InTi11B24 (R-3m) by ML-r²SCAN → bulk modulus B 244 GPa
Hf2IrAg (Fm-3m) by ML-r²SCAN → plasma energy 4.43 eV
NaSc16Cu7PtSe7 (Cmcm) by ML-r²SCAN → estimated E_gap 0.00 eV
SrClF (P4/nmm) by ML-r²SCAN → static dielectric constant 8.0